ML estimates for known or invented materials

compound & space group & functional & absorption of a small sphere in water (700 to 1350 nm) [μm²/μm³] \\
\hline
FeCo2Mn8 & No. 12 & ML-r2SCAN meta-GGA & 3.75 \\
Ag5Zr3 & No. 2 & ML-r2SCAN meta-GGA & 4.48 \\
Au4PdIr4Ga3InSr2 & No. 26 & ML-r2SCAN meta-GGA & 5.01 \\
PdRh2Mg2Sc5 & No. 127 & ML-r2SCAN meta-GGA & 5.84 \\
Cu7Ge3 & No. 12 & ML-r2SCAN meta-GGA & 2.39 \\
Co5MnSc6 & No. 71 & ML-r2SCAN meta-GGA & 7.75 \\
Be13Pd2Li3 & No. 187 & ML-r2SCAN meta-GGA & 5.98 \\
Sn4PtNi3Sr2 & No. 115 & ML-r2SCAN meta-GGA & 5.95 \\
PdCu4Cd4Mg & No. 127 & ML-r2SCAN meta-GGA & 2.07 \\
Au8TiAl2 & Cc & ML-r2SCAN meta-GGA & 3.62 \\
Sc4Zr3MnN8 & R-3m & ML-r2SCAN meta-GGA & 9.5 \\
Au5Ca3 & No. 189 & ML-r2SCAN meta-GGA & 7.06 \\